Estimates, from a fitted model

Columns: ML-estimated Poisson's ratio; ML-estimated melting temperature [K]; ML-estimated enthalpy of formation [eV per atom]
Ni2Sb2ZnZr (F-43m) 0.28 1374 -0.60
O5SiTb2 0.25 2239 -3.71
AlH4Ni3 0.32 1098 -0.20
HfB1.75Al0.25 (P6/mmm) 0.14 3174 -1.02
Zr3SiC2 0.21 2744 -1.01
Al2DyGe2 0.29 1318 -0.50
Ni3Te4 0.31 1118 -0.25
AlC3Lu3 0.23 2169 -0.63